Machine-learning estimates, not calculations

We ran ML-HSE06 on interstitial carbon complexed with a silicon-on-oxygen antisite defect in quartz (silicon(IV) oxide) in #154 (remark: shallow levels aren't counted) and found that its transition level below conduction band (+3/+2) is 7.23 eV.
We ran ML-estimated HSE06 on C on Al's site next to Fe on Al's site in alpha-Al2O3 in R-3c (remark: shallow levels aren't counted) and found that its transition level below conduction band (+2/+1) is 6.96 eV.
We ran ML-HSE06 on Cl on N's site next to Si on Al's site in wurtzite AlN in P63mc (remark: shallow levels aren't counted) and found that its transition level below conduction band (+1/0) is 0.29 eV.
We ran surrogate HSE06 on nitrogen incorporated on the oxygen sublattice complexed with carbon incorporated on the zirconium sublattice in monoclinic zirconium(IV) oxide in #14 (remark: shallow levels aren't counted) and found that its transition level below conduction band (+3/-1) is 2.88 eV.
We ran estimated HSE06 on a vacant hafnium site complexed with iron incorporated on the hafnium sublattice in hafnium zirconate in #7 (long-range-ordered alloy) (remark: shallow levels aren't counted) and found that its transition level below conduction band (+1/0) is 4.84 eV.
We ran estimated HSE06 on interstitial vanadium complexed with interstitial fluorine in 4H-carborundum (remark: shallow levels aren't counted) and found that its transition level below conduction band (+1/0) is 1.22 eV.
When Sr on B's site next to Ti on B's site in BN in F-43m is calculated with ML-estimated HSE06 (remark: shallow levels aren't counted), the transition level below conduction band (-1/-2) is 0.18 eV.
When Y on In's site next to interstitial Cu in bixbyite In2O3 in Ia-3 is calculated with surrogate HSE06 (remark: shallow levels aren't counted), the transition level below conduction band (+2/+1) is 1.14 eV.
We ran ML-predicted HSE06 on hafnium incorporated on the gallium sublattice complexed with carbon incorporated on the gallium sublattice in wurtzite gallium mononitride (remark: shallow levels aren't counted) and found that its transition level below conduction band (+1/0) is 0.18 eV.
We ran ML-HSE06 on Sb on Ca's site next to interstitial Li in CaF2 in Fm-3m (remark: shallow levels aren't counted) and found that its transition level below conduction band (+2/0) is 3.52 eV.
When Cl on P's site next to Sc on In's site in zinc-blende InP in F-43m is calculated with ML-predicted HSE06 (remark: shallow levels aren't counted), the transition level below conduction band (+2/+1) is 0.28 eV.
When Mn on Hf's site next to P on O's site in monoclinic HfO2 in P21/c is calculated with ML-HSE06 (remark: shallow levels aren't counted), the transition level below conduction band (+6/+4) is 4.65 eV.
When interstitial copper complexed with chlorine incorporated on the arsenic sublattice in zinc-blende aluminium arsenide in #216 is calculated with surrogate HSE06 (remark: shallow levels aren't counted), the transition level below conduction band (0/-1) is 0.23 eV.
We ran ML-estimated HSE06 on P on Ge's site next to interstitial C in α-quartz GeO2 in P3121 (remark: shallow levels aren't counted) and found that its transition level below conduction band (0/-1) is 1.17 eV.
We ran ML-predicted HSE06 on Sc on Mg's site next to interstitial N in MgO in Fm-3m (remark: shallow levels aren't counted) and found that its transition level below conduction band (+3/+2) is 5.98 eV.